Rough figures, taken from calculations and perturbed at random

{"compound": "orthorhombic yttrium fluoride", "system": "interstitial Si (Siᵢ) diffusion, net charge 0", "method": "approximate hybrid DFT (HSE06)", "barrier to migration in the [0 1 0] direction [eV]": 0.79}
{"compound": "ordered zinc-blende Si₀.₅Ge₀.₅", "system": "interstitial Cr (Crᵢ) diffusion, singly positive, unpaired electrons: 5", "method": "approximate hybrid DFT (HSE06)", "three-dimensional migration energy [eV]": 1.15}
{"compound": "ferroelectric orthorhombic hafnium oxide", "system": "Al-Al pair (Al_Hf–Al_Hf)", "method": "approximate hybrid DFT (HSE06)", "E_bind (> 0 is attractive) for Fermi energy at mid-gap [eV]": 0.14}
{"compound": "monoclinic gallium oxide", "system": "Cl-Fe pair (Cl_O–Fe_Ga)", "method": "approximate hybrid DFT (HSE06)", "E_bind (> 0 is attractive) for Cl_O⁺¹ + Fe_Ga⁰ ⇌ (Cl_O–Fe_Ga)⁺¹ [eV]": -0.05}
{"compound": "m-zirconia", "system": "vacancy-H pair (Va_O–Hᵢ)", "method": "approximate hybrid DFT (HSE06)", "E_bind (> 0 is attractive) for Va_O⁺² + Hᵢ⁺¹ ⇌ (Va_O–Hᵢ)⁺³ [eV]": -0.39}
{"compound": "monoclinic ordered Hf₀.₅Zr₀.₅O₂", "space_group": "#7", "system": "Mg-W pair (Mg_Hf–W_Hf), an ordered alloy", "method": "approximate hybrid DFT (HSE06)", "E_bind (> 0 is attractive) for Mg_Hf⁻² + W_Hf⁰ ⇌ (Mg_Hf–W_Hf)⁻² [eV]": -0.04}
{"compound": "hexagonal lanthanum oxide", "system": "interstitial Ni (Niᵢ) diffusion, doubly positive, unpaired electrons: 2", "method": "approximate DFT (r2SCAN)", "remark": "The lowest form's or the saddle's largest moves, in the smaller cell and then in HSE06, add up to over 0.8 Å, so HSE06's value is less sure", "migration barrier in the (0 0 1) plane [eV]": 1.58}
{"compound": "c-silicon", "system": "Ga-Mn pair (Ga_Si–Mnᵢ)", "method": "approximate hybrid DFT (HSE06)", "E_bind (> 0 is attractive) for Ga_Si⁻¹ + Mnᵢ⁺² ⇌ (Ga_Si–Mnᵢ)⁺¹ [eV]": 1.32}
{"compound": "wurtzite aluminum nitride", "system": "Hf-Mg pair (Hf_Al–Mg_Al)", "method": "approximate hybrid DFT (HSE06)", "(+1/0) CTL above the VBM [eV]": 0.24}
{"compound": "α-alumina", "system": "C-C pair (C_O–C_O)", "method": "approximate hybrid DFT (HSE06)", "remark": "a level of C_O–C_O may be missing", "(-1/-2) CTL above the VBM [eV]": 5.33}
{"compound": "GeO2", "space_group": "P42/mnm", "system": "Mo migration by the interstitial mechanism, rutile, charge +2, unpaired electrons: 2", "method": "approximate DFT (r2SCAN)", "barrier to migration in the [0 0 1] direction [eV]": 1.65}
{"compound": "4H-silicon carbide", "system": "Ge-O pair (Ge_Si–Oᵢ)", "method": "approximate hybrid DFT (HSE06)", "remark": "at or just beyond a band edge in HSE06", "(+2/+1) CTL above the VBM [eV]": 0.06}
{"compound": "rutile SnO2", "space_group": "P42/mnm", "system": "Zn on Sn's site next to a vacancy of O", "method": "approximate hybrid DFT (HSE06)", "E_bind (> 0 is attractive) for Zn_Sn⁻¹ + Va_O⁺² ⇌ (Zn_Sn–Va_O)⁺¹ [eV]": 2.11}
{"compound": "α-germanium", "system": "lattice vacancy", "method": "approximate hybrid DFT (HSE06)", "(-2/-3) CTL above the VBM [eV]": 0.81}
{"compound": "HfSiO4", "space_group": "I41/amd", "system": "Si vacancy", "method": "approximate hybrid DFT (HSE06)", "remark": "v_Si(0) can rearrange into a lower defect; v_Si can rearrange into a lower defect", "(0/-1) CTL above the VBM [eV]": 2.5}
{"compound": "ZnTe", "space_group": "F-43m", "system": "C migration by the interstitial mechanism, zinc-blende, charge -2", "method": "approximate DFT (r2SCAN)", "three-dimensional migration energy [eV]": 0.83}
{"compound": "h-boron nitride", "system": "Mg-O pair (Mg_B–O_N)", "method": "approximate hybrid DFT (HSE06)", "(+1/0) CTL above the VBM [eV]": 0.74}
{"compound": "cubic yttrium oxide", "space_group": "#206", "system": "Si-H pair (Si_Y–Hᵢ)", "method": "approximate hybrid DFT (HSE06)", "remark": "Si_Y–H_i(-2) has rearranged away from the named sites; some electrons of Si_Y(-2) may be the host's own", "E_bind (> 0 is attractive) for Fermi energy at the conduction band edge [eV]": -0.57}
{"compound": "alpha-calcium fluoride", "system": "Y-F pair (Y_Ca–Fᵢ)", "method": "approximate hybrid DFT (HSE06)", "remark": "the host may rearrange around Y_Ca–F_i(-2); the host may rearrange around Y_Ca(-1)", "E_bind (> 0 is attractive) for Fermi energy at the conduction band edge [eV]": 0.05}
{"compound": "ordered zinc-blende In₀.₅Ga₀.₅As", "system": "interstitial Hf (Hfᵢ) diffusion, doubly positive", "method": "approximate DFT (r2SCAN)", "migration barrier in the (0 0 1) plane [eV]": 0.9}
{"compound": "zinc-blende boron arsenide", "system": "interstitial N (Nᵢ) diffusion, singly negative", "method": "approximate DFT (r2SCAN)", "three-dimensional migration energy [eV]": 1.48}
{"compound": "ZnS", "space_group": "F-43m", "system": "Mg migration by the vacancy mechanism, zinc-blende, on Zn's site, paired with a vacancy of Zn, charge -2", "method": "approximate DFT (r2SCAN)", "three-dimensional migration energy [eV]": 1.16}
{"compound": "cubic magnesium oxide", "space_group": "#225", "system": "B-Ti pair (B_Mg–Ti_Mg)", "method": "approximate hybrid DFT (HSE06)", "remark": "B_Mg–Ti_Mg can rearrange into a lower defect", "(+1/0) CTL above the VBM [eV]": 5.96}
{"compound": "wurtzite gallium nitride", "system": "C-C pair (C_Ga–C_N)", "method": "approximate hybrid DFT (HSE06)", "E_bind (> 0 is attractive) for C_Ga⁺¹ + C_N⁰ ⇌ (C_Ga–C_N)⁺¹ [eV]": 1.28}